Predictions of a model fitted to DFT for materials that may not exist.

## LaAl0.5In0.5O3/NaTaO3 on Ba0.5Ca0.5TiO3(001)
an ML model of a dielectric-dependent hybrid+SOC results
remark: this method failed a lab check
conduction band discontinuity ΔE$_{c}$ (positive if higher in NaTaO$_{3}$): -2.29 eV

## Ca$_{2}$Zn$_{2}$In (No. 65), pair of Ca_Zn and Zn_Ca antisite defects, charge: 0
ML-DFT (r2SCAN) results
antisite pair formation energy (nearby sites): 1.81 eV

## LaAlS3 (Pna21)
ML-r2SCAN+rVV10 results
shear modulus G: 28.0 GPa

## Cu$_{8}$Al$_{15}$VO$_{32}$ (No. 12)
ML-r2SCAN+U results
ΔE$_{f}$: -2.60 eV/atom

## SrGa$_{2}$O$_{4}$ (No. 173), (11$\bar{2}$0) face
ML-DFT (r2SCAN) results
ionisation energy: 5.62 eV

## Ag(001)/TiN(110) interface
ML-r2SCAN+rVV10 results
remark: this method failed a lab check
ideal work of separation: 1.98 J/m²

## Rh(111)/HfGeO$_{4}$(001) interface
ML-r2SCAN+rVV10 with HSE06 band edges results
φ$_{Bn}$: 2.33 eV

## Ac$_{4}$ZnN$_{3}$ (No. 221)
ML-DFT (r2SCAN) results
estimated band gap: 0.00 eV

## BeZn$_{3}$Te$_{4}$ (No. 121), temperature: 300
ML-r2SCAN+rVV10 results
Tr(κ$_{L}$)/3 of the isotopically pure material at 300 K (BTE, r2SCAN functional): 17.3 W/m·K

## PrCd(110) deposited on Ba$_{3}$TiS$_{5}$(001)
ML-r2SCAN+rVV10 with HSE06 band edges results
remark: this method failed a lab check; 4f levels left out
φ$_{Bn}$: 0.22 eV

## K(110) deposited on ScF$_{3}$(110)
ML-r2SCAN+rVV10 with HSE06 band edges results
remark: this method failed a lab check
φ$_{Bn}$: 0.82 eV

## Pt$_{3}$Y$_{4}$ (No. 148), (21$\bar{3}$4) face
ML-r2SCAN+rVV10 results
electron work function: 3.26 eV

## glassy Si$_{0.65}$Zr$_{0.25}$B$_{0.1}$O$_{1.058}$N$_{0.595}$
ML-r2SCAN+rVV10 results
remark: a learned potential made the glass
Young's modulus: 115 GPa

## ScAl7O12 (P-1)
ML-r2SCANh results
electronic dielectric constant: 3.15

## Hf$_{2}$GeSiTe$_{2}$ (No. 49)
ML-DFT (r2SCAN) results
ΔE$_{f}$: -0.80 eV/atom

## LiMgRuRhSi$_{2}$ (No. 139)
ML-DFT (r2SCAN) results
shear modulus G: 72 GPa

## CrMnSi$_{2}$ (No. 4)
ML-DFT (r2SCAN) results
ω$_{p}$: 1.69 eV

## amorphous SnO2 on InGaP2
ML-r2SCAN with hybrid band edges results
remark: a learned potential made the glass; this method failed a lab check
electron tunneling barrier: -1.27 eV

## H$_{26}$C$_{31}$N$_{6}$O$_{5}$ (No. 2)
ML-r2SCAN+rVV10 results
hole eff. mass: 11.4 m_e

## monolayer SnO on Cr(100)
ML-r2SCAN+rVV10 with HSE06 band edges results
remark: this method failed a lab check
φ$_{Bn}$: 1.98 eV

## InGa$_{7}$O$_{12}$ (No. 2), Cl$_{O}$
ML-hybrid DFT (HSE06) results
remark: further charges may be stable
(1+/0) level relative to the valence band maximum: 3.94 eV

## La2SnSe (Cmcm)
ML-hybrid DFT (HSE06) results
estimated band gap: 0.00 eV

## Sr$_{2}$MgSnS$_{4}$ (No. 164), (01$\bar{1}$2) face
ML-DFT (r2SCAN) results
ionisation energy: 3.92 eV

## ScAl4Zr5N10 (P3m1)
ML-DFT (r2SCAN) results
bulk modulus B: 227 GPa

## SrCu$_{2}$O$_{2}$(100) grown on CuAlTe$_{2}$(110), coincidence cell 2
ML-r2SCAN+rVV10 with HSE06 band edges results
valence band discontinuity ΔE$_{v}$ (positive if higher in SrCu$_{2}$O$_{2}$): -0.64 eV

## AgHg2AlS4 (I-42m), S vacancy
ML-DD-RSH-CAM results
remark: further charges may be stable
(0/1-) level relative to the valence band maximum: 1.94 eV

## LaScNiBi$_{4}$Au (No. 115)
ML-r2SCAN+rVV10 results
estimated band gap: 0.00 eV

## Ru(10$\bar{1}$1)–ML SnS$_{2}$ interface
ML-r2SCAN+rVV10 with HSE06 band edges results
remark: this method failed a lab check
φ$_{Bn}$: 0.84 eV

## a-Al$_{2}$O$_{3}$/crystalline W$_{3}$LaN$_{4}$ interface, with 7 O/nm² at the interface
ML-DFT (r2SCAN) results
remark: a learned potential made the glass; this method failed a lab check
effective metal work function: 4.71 eV

## Bi$_{16}$Sb$_{4}$Se$_{21}$S$_{7}$ (No. 8), (20$\bar{1}$) face
ML-r2SCAN+D4 results
ionisation energy: 5.15 eV

## Mg$_{4}$Te$_{3}$Bi$_{2}$ (No. 2)
ML-r2SCAN+rVV10 results
estimated band gap: 0.08 eV

## Zr$_{2}$WC$_{3}$ (No. 44), (011) face
ML-DFT (r2SCAN) results
adsorption energy of CO calculated with the r²SCAN functional: -2.18 eV